Rough figures, taken from calculations and perturbed at random

approximate HSE06 gives a Li(i)-Mg(Hf) pair in baddeleyite-type hafnia a complex binding energy for Mg(Hf)⁻² + Li(i)⁺¹ ⇌ (Mg(Hf)–Li(i))⁻¹ (energy cost of separating the pair) of 1.06 eV.

approximate HSE06 predicts that a F(i)-F(i) pair in monoclinic zirconium dioxide (space group P21/c) (remark: the host may rearrange around F_i–F_i(0); the host may rearrange around F_i(0); F_i can rearrange into a lower defect) has a complex binding energy for neutral pair from neutral constituents (energy cost of separating the pair) of 1.42 eV.

approximate HSE06 gives a Te(Si)-Te(Si) pair in diamond cubic silicon (space group Fd-3m) a complex binding energy for Te(Si)⁰ + Te(Si)⁰ ⇌ (Te(Si)–Te(Si))⁰ (energy cost of separating the pair) of 0.9 eV.

approximate HSE06 gives a Sc(Si)-C(Si) pair in 4H-silicon carbide a complex binding energy for E_F at midgap (energy cost of separating the pair) of 0.43 eV.